Surrogate-model predictions

ML-predicted HSE06 predicts that the Fe-on-In substitution immediately neighbouring one Li atom in an interstitial position in cubic In2O3 has a pair binding energy for a Fermi level at mid-gap of 0.11 eV.
ML-predicted HSE06 gives a complex of the Ta_Ga substitutional defect and Mg at a site normally held by Zn at nearest-neighbour separation in InGaZnO4 [P2/m] (an ordered alloy) a pair binding energy at total charge +2 of 0.07 eV.
ML-HSE06 predicts that a complex of Na on the Zr site and Ti on the Zr site in m-ZrO2 has a pair binding energy at total charge -3 of 0.44 eV.
ML-estimated HSE06 gives the nearest-neighbour configuration of an extra Na atom between lattice sites and substitutional W on the Hf site in monoclinic HfO2 a binding energy at E_F = mid-gap of -0.04 eV.
ML-HSE06 predicts that Pt replacing a Si atom paired with an extra, interstitial O atom in 4H-SiC has a complex binding energy for total charge +2 of 0.64 eV.
ML-HSE06 gives the Te_O-V_Al complex in α-Al2O3 a binding energy for E_F pinned at the valence band's top of 5.99 eV.
estimated HSE06 predicts that F substituting for O and the Ga-on-Zr substitution side by side in zircon, ZrSiO4 has a stabilization energy of the pair in F_O(+1) + Ga_Zr(0) → F_O–Ga_Zr(+1) of 0.47 eV.
surrogate HSE06 gives a phosphorus atom occupying an oxygen site next to tantalum substituting for gallium in β-Ga2O3 a binding energy (Fermi level at the conduction band's bottom) of 0.24 eV.
ML-HSE06 predicts that Sr on Al's site next to Sr on Al's site in wurtzite AlN [P63mc] has a binding energy (positive if they attract) (Fermi level at the valence band's top) of 0.18 eV.
ML-estimated HSE06 gives an extra, interstitial Na atom beside a Te_P substitution in zinc-blende InP an energy released by the reaction Te_P(+1) + Na_i(+1) → Te_P–Na_i(+2) of -0.33 eV.
estimated HSE06 predicts that a B_Si substitution paired with tantalum substituting for silicon in hafnon, HfSiO4 has a binding energy associated with B_Si(0) + Ta_Si(+1) → B_Si–Ta_Si(+1) of 0.32 eV.
surrogate HSE06 predicts that Cl on N's site next to Fe on Ga's site in wurtzite GaN has a binding energy, neutral complex from neutral partners of 1.81 eV.